These calculated values have been blurred a little, so none is exact

Task: estimate the approximate DFT-HSE06 result for the complex formed by an indium dopant on a gallium site and a gallium vacancy (In_Ga–V_Ga) in gallium(III) arsenide (GaAs) (remark: In_Ga–v_Ga can rearrange into a lower defect; v_Ga can rearrange into a lower defect).
Answer: association energy ((In_Ga-V_Ga)⁻² formed from In_Ga⁰ + V_Ga⁻², energy released on pairing) 0.05 eV